Surrogate-model predictions for materials that may not exist

When Y₂Ga₉Ge₃ in C2/m is calculated with ML-r²SCAN, the shear modulus is 26 GPa. We ran ML-r²SCAN+rVV10 on RbCa2CdIn2Br9 in C2/c and found that its shear modulus is 7 GPa. We ran ML-LDA on Ba₂Rh₇ in R3̄m and found that its shear modulus is 47 GPa. When Ba3Sr2Zn5Sb10 in I4 is calculated with ML-r²SCAN, the shear modulus is 23 GPa. We ran ML-r²SCAN+rVV10 on InGa₂OSb₂ in Imm2 and found that its shear modulus is 20 GPa. We ran ML-r²SCAN+rVV10 on La₂Y₃Te₂Pd₂ in Pmm2 and found that its shear modulus is 27 GPa. We ran ML-r²SCAN on Sr3In2Si4 in C2/m and found that its shear modulus is 32 GPa. We ran ML-r²SCAN+U on Eu₄V₃O₁₀ in I4/mmm and found that its shear modulus is 93 GPa. We ran ML-r²SCAN on NaBe₂GaTe₄ in I4̄ and found that its shear modulus is 18 GPa. We ran ML-r²SCAN on Cu₂SiO₃ in P6₃/m and found that its shear modulus is 20 GPa. We ran ML-r²SCAN on LiSc₂MgZn₂Ga₄Rh₁₄ in P4mm and found that its shear modulus is 82 GPa. We ran ML-r²SCAN on Ag₂ZnGa in P4/mmm and found that its shear modulus is 21 GPa. We ran ML-r²SCAN on Cs2Pb2Po(CO3)F2 in P-6m2 and found that its shear modulus is 12 GPa. When Ca₃RhIn₃Sn₂ in P6̄2m is calculated with ML-r²SCAN, the shear modulus is 32 GPa. We ran ML-r²SCAN+rVV10 on LiBAs in P-3m1 and found that its shear modulus is 41 GPa. When Sr₃₂La₈CrMo₇N₃₂ in Pm is calculated with ML-r²SCAN, the shear modulus is 29 GPa.